Estimates for ideal, clean interfaces

CsCl-type HoRh(111)/cubic AlAs(111)B; ML-estimated r²SCAN+rVV10 (remark: this method failed a lab check: work of separation); interfacial work of separation 2.77 J m⁻²
cubic LuPd(100)/body-centered cubic K(110); ML-estimated r²SCAN+rVV10; interfacial work of separation 0.99 J m⁻²
Mg-terminated aluminium diboride-type MgB2(0001) with a Re(0001) overlayer; ML-estimated r²SCAN+rVV10 (remark: this method has passed no lab check, and failed one on pairs that react); interfacial work of separation 3.24 J m⁻²
CrB-type TaB(111) with a Pt(001) overlayer; ML-estimated r²SCAN+rVV10 (remark: this method has passed no lab check, and failed one on pairs that react); interfacial work of separation 5.57 J m⁻²
CrB-type TaB(111) with a Rh(111) overlayer; ML-estimated r²SCAN+rVV10 (remark: this method has passed no lab check, and failed one on pairs that react); interfacial work of separation 5.3 J m⁻²
cubic SrTl(110)/orthorhombic SrCO3(001); ML-estimated r²SCAN+rVV10 (remark: this method failed a lab check: work of separation); interfacial work of separation 0.9 J m⁻²
tetragonal BaTiO3(110)/orthorhombic perovskite YScO3(100); ML-estimated r²SCAN+rVV10; interfacial work of separation 2.69 J m⁻²
cubic SrCl2(111)/rhombohedral double perovskite Ba2BiSbO6(01-12); ML-estimated r²SCAN+rVV10; interfacial work of separation 0.51 J m⁻²
β-DyH2(110)/cubic ScAl3(110); ML-estimated r²SCAN+rVV10; interfacial work of separation 1.58 J m⁻²
cubic TmAu(110)/D8m W5Si3(101); ML-estimated r²SCAN+rVV10; interfacial work of separation 3.23 J m⁻²
hexagonal Dy(10-11)/tetragonal TiH2(101); ML-estimated r²SCAN+rVV10; interfacial work of separation 2.16 J m⁻²
orthorhombic Mo2C(010)/orthorhombic Sr2Ge(100); ML-estimated r²SCAN+rVV10 (remark: this method failed a lab check: work of separation); interfacial work of separation 1.87 J m⁻²
orthorhombic ZrSi(111)/orthorhombic GeF2(011); ML-estimated r²SCAN+rVV10 (remark: this method failed a lab check: work of separation); interfacial work of separation 0.91 J m⁻²
cubic Mo3Si(100)/tetragonal Ta2Si(101); ML-estimated r²SCAN+rVV10; interfacial work of separation 4.95 J m⁻²
cubic Fe(110)/cubic BeS(111)A; ML-estimated r²SCAN+rVV10 (remark: this method failed a lab check: work of separation); interfacial work of separation 1.49 J m⁻²
tetragonal Ir3Si(101)/hexagonal Hf(10-10); ML-estimated r²SCAN+rVV10; interfacial work of separation 5.56 J m⁻²
body-centered cubic Na(100)/tetragonal Hf3Te2(001); ML-estimated r²SCAN+rVV10; interfacial work of separation 0.5 J m⁻²
half-Heusler TmNiSb(100)/chalcopyrite CuAlTe2(001); ML-estimated r²SCAN+rVV10; interfacial work of separation 1.85 J m⁻²
hexagonal MoSe2(0001)/cubic PbS(110); ML-estimated r²SCAN+rVV10; interfacial work of separation 0.4 J m⁻²
cubic antiperovskite Sr3BiN(100)/orthorhombic perovskite NaMgF3(010); ML-estimated r²SCAN+rVV10; interfacial work of separation 1.01 J m⁻²
tetragonal Mn2Au(110)/wurtzite-derived Mg2PN3(100); ML-estimated r²SCAN+rVV10 (remark: this method failed a lab check: work of separation); interfacial work of separation 1.18 J m⁻²
B2 TbZn(100)/PbFCl-type LaSF(001); ML-estimated r²SCAN+rVV10 (remark: this method failed a lab check: work of separation); interfacial work of separation 1.74 J m⁻²
tetragonal Ti4O5(101)/cubic TmAu(100); ML-estimated r²SCAN+rVV10; interfacial work of separation 3.06 J m⁻²
Al-terminated 312 MAX-type Ti3AlC2(0001) with a Ca(001) overlayer; ML-estimated r²SCAN+rVV10 (remark: this method has passed no lab check, and failed one on pairs that react); interfacial work of separation 1.68 J m⁻²